Surrogate-model predictions

{"compound": "Cu3Sn(100) (Pmmn) on a Pd2Si(11-21) (P-62m) substrate", "method": "ML-predicted r²SCAN+rVV10", "work of separation [J/m²]": 2.7}